Estimates, from a fitted model

For each compound: ML-estimated lattice thermal conductivity [W m⁻¹ K⁻¹]; ML-estimated enthalpy of formation ΔH_f [eV per atom]; ML-estimated modulus of rigidity [GPa]; ML-estimated thermal conductivity [W/(m K)]; ML-estimated Young's modulus [GPa]
BaBi2Ca2: 1.99, -1.06, 17.9, 2.2, 44
NbGe0.99P0.01Rh2: 3.54, -0.60, 65, 6.6, 180
Fe2HgV: 7.0, 0.03, 57, 12, 150
C2RhTe: 11.8, 0.27, 30.6, 9, 80
Sr1.36Eu0.64GeSe4 (space group P21, #4): 0.71, -1.51, 17.8, 0.77, 46
Ag3Ga2InS6: 0.74, -0.59, 19.0, 0.75, 52
C7O8N4: 2.63, -0.37, 3.83, 3.4, 10
GeRbS4Y: 1.31, -1.48, 14.8, 1.3, 37
Er6P5Te: 7.0, -1.71, 58, 11, 140
Ni2P2Pr (space group I4/mmm, #139): 6.0, -1.02, 75, 19, 190
Bi3S7SbSn (space group P-3m1, #164): 0.83, -0.37, 21.2, 0.69, 51
EuBe2Sn2: 6.2, -0.32, 33.4, 13, 80
AsBiSr3: 1.07, -1.12, 23.3, 1.0, 56
InSnTe3: 0.76, -0.28, 12.9, 0.56, 34
ClGeLa: 2.69, -1.72, 30.4, 10, 76
As3GeRb5: 0.468, -0.52, 7.9, 0.72, 20